Machine-learning estimates, not calculations

## Tm2O2S(0001) [P-3m1]/WS2(0001) [P63/mmc]
ML-r²SCAN+rVV10 results
W_sep: 0.36 J m⁻²

## NbRu(101) [P4/mmm]/NdCd(110) [Pm-3m]
ML-r²SCAN+rVV10 results
W_sep: 2.98 J m⁻²

## Sb2Te2Se(0001) [R-3m]/Bi2Te2S(0001) [R-3m]
ML-r²SCAN+rVV10 results
W_sep: 0.32 J m⁻²

## Al3Sc(111) on HfSiO4(101) (zircon structure)
ML-r²SCAN+rVV10 results
remark: this method failed a lab check: a work of adhesion's change between two substrates
W_sep: 1.54 J m⁻²

## Lu(0001) [P63/mmc]/AuZn(100) [Pm-3m]
ML-r²SCAN+rVV10 results
W_sep: 3.67 J m⁻²

## Ag(110) [Fm-3m]/Bi2MgO6(110) [P42/mnm]
ML-r²SCAN+rVV10 results
remark: this method failed a lab check: work of separation
W_sep: 2.11 J m⁻²

## B13C2(0001) [R-3m]/ZnTiO3(0001) [R-3]
ML-r²SCAN+rVV10 results
remark: this method failed a lab check: work of separation
W_sep: 2.76 J m⁻²

## Ti3B4(001) [Immm]/NiSi(111) [Pnma]
ML-r²SCAN+rVV10 results
W_sep: 4.19 J m⁻²

## SrBiO3(010) [P21/c]/Rh2S3(001) [Pbcn]
ML-r²SCAN+rVV10 results
W_sep: 1.56 J m⁻²

## Ti5Si3(0001) [P63/mcm]/Nb3Au(111) [Pm-3n]
ML-r²SCAN+rVV10 results
W_sep: 4.55 J m⁻²

## NdSb(100) [Fm-3m]/Pa(101) [I4/mmm]
ML-r²SCAN+rVV10 results
W_sep: 2 J m⁻²

## PrHg(110) [Pm-3m]/Ag(100) [Fm-3m]
ML-r²SCAN+rVV10 results
W_sep: 1.91 J m⁻²

## NbPd3(001) [I4/mmm]/TaN(10-10) [P-6m2]
ML-r²SCAN+rVV10 results
W_sep: 3.25 J m⁻²

## Pnma PdSi(011) on Fm-3m Rh(111)
ML-r²SCAN+rVV10 results
W_sep: 3.85 J m⁻²

## Pt2Si(112) [I4/mmm]/Hf2Si(101) [I4/mcm]
ML-r²SCAN+rVV10 results
W_sep: 3.8 J m⁻²

## Nb3B2(110) [P4/mbm]/ScPt3(110) [Pm-3m]
ML-r²SCAN+rVV10 results
W_sep: 5.08 J m⁻²

## Fm-3m CaF2(110) on Pm-3m K3OI(100)
ML-r²SCAN+rVV10 results
W_sep: 0.92 J m⁻²

## TaP(001) [I41md]/Hf2Te(001) [C2/m]
ML-r²SCAN+rVV10 results
W_sep: 2.6 J m⁻²

## BaSnO3(100) [Pm-3m]/GeF2(011) [P212121]
ML-r²SCAN+rVV10 results
W_sep: 1.15 J m⁻²

## Pt(110) [Fm-3m]/LaOF(001) [P4/nmm]
ML-r²SCAN+rVV10 results
remark: this method failed a lab check: work of separation
W_sep: 1.15 J m⁻²

## TiW(111) [Fd-3m] [bcc (111)]/RbTmS2(10-14) [R-3m]
ML-r²SCAN+rVV10 results
remark: this method failed a lab check: work of separation
W_sep: 1.75 J m⁻²

## TaB(010) [Cmcm]/FeNi(100) [P4/mmm]
ML-r²SCAN+rVV10 results
W_sep: 4.6 J m⁻²

## P4/mmm TiAlN2(001) [rock salt (100)] on Fm-3m BaS(100)
ML-r²SCAN+rVV10 results
remark: this method failed a lab check: work of separation
W_sep: 0.76 J m⁻²

## V(110) [Im-3m]/ScNbO4(110) [P2/c]
ML-r²SCAN+rVV10 results
remark: this method failed a lab check: work of separation
W_sep: 2.59 J m⁻²

## Xe(100) [Fm-3m]/SnO2(100) [P42/mnm]
ML-r²SCAN+rVV10 results
W_sep: 0.17 J m⁻²

## P63/mcm Ti5Si3(0001) on Im-3m K(111)
ML-r²SCAN+rVV10 results
W_sep: 1.09 J m⁻²

## SrNbO3(010) [Pnma]/NaTmS2(10-14) [R-3m]
ML-r²SCAN+rVV10 results
remark: this method failed a lab check: work of separation
W_sep: 1.9 J m⁻²

## I41/amd YSi2(001) on R-3m NaHoS2(10-14)
ML-r²SCAN+rVV10 results
remark: this method failed a lab check: work of separation
W_sep: 0.67 J m⁻²

## Cu3Al(021) [Pmmn]/CaAgAs(10-10) [P-62m]
ML-r²SCAN+rVV10 results
remark: this method failed a lab check: work of separation
W_sep: 2.09 J m⁻²

## FeP2(101) [Pnnm]/Gd3GaO6(110) [Cmc21]
ML-r²SCAN+rVV10 results
W_sep: 1.21 J m⁻²

## ScCl3(0001) [R-3]/MoS2(0001) [P63/mmc]
ML-r²SCAN+rVV10 results
W_sep: 0.22 J m⁻²

## YGa2(10-11) [P6/mmm]/LaRh2(100) [Fd-3m]
ML-r²SCAN+rVV10 results
W_sep: 2.74 J m⁻²